# Output of a DFT surrogate (not first-principles results)

When melt-quenched amorphous Se0.74Te0.2As0.06 is calculated with ML-r²SCAN+rVV10 (remark: a learned potential made the glass), the density is 4.63 g/cm³.